Values estimated by a neural network for materials that may not exist (not calculations)

We ran ML-r2SCAN meta-GGA on AuInO6Ra3Sn (Cc, #9) (at 300 K) and found that its phonon thermal conductivity of the isotopically pure crystal is 1.26 W/m-K.

We ran ML-r2SCAN meta-GGA on Al2In5S4N11 (Pmn21) (temperature: 300) and found that its isotopically pure average lattice thermal conductivity at 300 K (r2SCAN, BTE) is 6.7 W/m-K.

When ordered SnSe0.5S0.5 (Pmc2_1, #26) (temperature: 300) is calculated with ML-r2SCAN+rVV10, the isotopically pure average lattice thermal conductivity at 300 K (r2SCAN, BTE) is 1.89 W/m-K.

We ran ML-r2SCAN+rVV10 on AlGeAs (P3m1) and found that its isotopically pure average lattice thermal conductivity at 300 K (r2SCAN, BTE) is 56 W/m-K.

When Ba6Bi3P (P2_1/c, #14) is calculated with ML-r2SCAN meta-GGA, the isotopically pure average lattice thermal conductivity at 300 K (r2SCAN, BTE) is 0.41 W/m-K.

We ran ML-r2SCAN meta-GGA on AgCaCdO3 (P-1, #2) (at 300 K) and found that its phonon thermal conductivity of the isotopically pure crystal is 4.7 W/m-K.

We ran ML-r2SCAN+rVV10 on NiS5Zn4 (C2, #5) and found that its isotopically pure average lattice thermal conductivity at 300 K (r2SCAN, BTE) is 17.3 W/m-K.

We ran ML-r2SCAN meta-GGA on ordered Cd0.5Hg0.5Se (I-42d, #122) (temperature: 300) and found that its isotopically pure average lattice thermal conductivity at 300 K (r2SCAN, BTE) is 0.64 W/m-K.

When BiN6ScZn2 (R3, #146) (at 300 K) is calculated with ML-r2SCAN meta-GGA, the phonon thermal conductivity of the isotopically pure crystal is 2.85 W/m-K.

We ran ML-r2SCAN meta-GGA on GeNBr (Pca21) and found that its isotopically pure average lattice thermal conductivity at 300 K (r2SCAN, BTE) is 5.6 W/m-K.

When ErLiO2 (R-3m, #166) (at 300 K) is calculated with ML-r2SCAN meta-GGA, the phonon thermal conductivity of the isotopically pure crystal is 4.0 W/m-K.

When FeIn2Te4 (I-4, #82) (temperature: 300) is calculated with ML-r2SCAN meta-GGA, the isotopically pure average lattice thermal conductivity at 300 K (r2SCAN, BTE) is 3.22 W/m-K.

We ran ML-r2SCAN meta-GGA on Cu3S3TeV (R3m, #160) (at 300 K) and found that its phonon thermal conductivity of the isotopically pure crystal is 8.0 W/m-K.

When Ba2ScAsO6 (Fm-3m) is calculated with ML-r2SCAN meta-GGA, the isotopically pure average lattice thermal conductivity at 300 K (r2SCAN, BTE) is 9.9 W/m-K.

When SiB2S2O3 (R-3m) is calculated with ML-r2SCAN meta-GGA, the isotopically pure average lattice thermal conductivity at 300 K (r2SCAN, BTE) is 13.8 W/m-K.

When LaLi6O7P (C2, #5) (at 300 K) is calculated with ML-r2SCAN meta-GGA, the phonon thermal conductivity of the isotopically pure crystal is 3.14 W/m-K.

When Hg6La2O15Y4 (P2, #3) (at 300 K) is calculated with ML-r2SCAN meta-GGA, the phonon thermal conductivity of the isotopically pure crystal is 3.8 W/m-K.

We ran ML-r2SCAN meta-GGA on ordered Sr0.5Ca1.5Si0.5Sn0.5 (Pmc2_1, #26) (at 300 K) and found that its phonon thermal conductivity of the isotopically pure crystal is 1.42 W/m-K.

We ran ML-r2SCAN meta-GGA on In2O5Si (Ama2, #40) and found that its isotopically pure average lattice thermal conductivity at 300 K (r2SCAN, BTE) is 4.4 W/m-K.

We ran ML-r2SCAN+rVV10 on Ca2S4Sn (C2/m, #12) (temperature: 300) and found that its isotopically pure average lattice thermal conductivity at 300 K (r2SCAN, BTE) is 2.91 W/m-K.

We ran ML-r2SCAN meta-GGA on Bi3Hg3Na3O9SSr6 (P1, #1) and found that its isotopically pure average lattice thermal conductivity at 300 K (r2SCAN, BTE) is 1.24 W/m-K.

We ran ML-r2SCAN meta-GGA on Gd7TiIrO8 (F-43m) (at 300 K) and found that its phonon thermal conductivity of the isotopically pure crystal is 5.5 W/m-K.

When GdYH2O2 (I-42d) (temperature: 300) is calculated with ML-r2SCAN meta-GGA, the isotopically pure average lattice thermal conductivity at 300 K (r2SCAN, BTE) is 20.0 W/m-K.

We ran ML-r2SCAN+U on Mn2O18Pb4Si5 (Cccm, #66) (at 300 K) and found that its phonon thermal conductivity of the isotopically pure crystal is 1.20 W/m-K.